Estimated by a model fitted to DFT

formula; symmetry; case; functional; result
Si; Fd-3m; nitrogen hopping via vacancies, diamond-cubic, on Si's site, paired with a vacancy of Si, charge +1; surrogate HSE06; kinetic barrier to long-range diffusion 3.01 eV
NiSi; -; C on the Si site paired with a Si vacancy, orthorhombic; estimated r2SCAN; migration enthalpy 1.75 eV